Surrogate-model predictions

Compound & Method & Ideal work of separation (W_sep) [J/m²] \\
\hline
ScRh₃ (110)/IrSi (010) stack & surrogate r2SCAN+rVV10 & 4.3 \\
ScB₁₂ (110)/Ag (111) stack & surrogate r2SCAN+rVV10 & 2.3 \\